At the ML-r2SCAN+rVV10 level, CsLa6Te2 (cesium lanthanum telluride) in Cmce shows an energy of formation of -0.75 eV/atom.

According to ML-HSE06 + SOC, Ge/InAlP (In fraction 0.375) (substrate: InP(001)) (remark: this method failed a lab check) has a hole barrier from the first layer into the second of 1.21 eV.